Approximate values: calculated results with some random noise added.

The predicted segregation energy per defect for Ir Σ5(210) GB (×2 cell) + P_i (site 1) + B_i (site 2), using approximate r2SCAN meta-GGA, is about -1.39 eV.
System: the Ta-Al pair (TaHf–AlHf) in monoclinic HfO2; functional: approximate HSE06 hybrid DFT; binding energy (positive if they attract) (between neutral defects): about 4.30 eV.
The approximate r2SCAN+rVV10 with HSE06 band edges functional places the hole barrier from the lower sheet into the upper for 1L-WSeTe/1L-WSi2N4 (remark: this method failed a lab check: barrier for holes) at about -1.26 eV.
With exchange and correlation described by approximate r2SCAN+rVV10, the work of separation for CuZn(110) on top of Ti-terminated titanium aluminum carbide 312 (0001) is 4.46 J/m².
The approximate HSE06 hybrid DFT value of the metastable transition level below conduction band (-2/-3) for the vacancy-C pair (VSi–CSi) in β-Si3N4 (remark: the host may rearrange around C_Si–v_Si(-2); C_Si–v_Si can rearrange into a lower defect) is 2.24 eV.
